{"formula": "Zr₂Ta₄Ru₅", "sg": "C2, #5", "xc": "ML-r²SCAN", "estimated band gap [eV]": 0.0}
{"formula": "Ga2Pt5", "sg": "R-3m", "xc": "ML-r²SCAN", "estimated band gap [eV]": 0.0}
{"formula": "Tb₂TeS₂", "sg": "P3̄m1, #164", "xc": "ML-r2SCAN+rVV10", "remark": "4f levels left out", "estimated band gap [eV]": 1.9}
{"formula": "K₄(H₂Sb₂O₇)₂·H₂O", "sg": "C2/c, #15", "xc": "ML-r²SCAN", "estimated band gap [eV]": 3.3}